# Output of a DFT surrogate for possibly hypothetical materials (not calculations)

ML-r2SCAN+rVV10 with HSE06 band edges run on orthorhombic perovskite-structured NaTaO₃(010) with an Ir(111) overlayer finished: n-SBH = 0.99 eV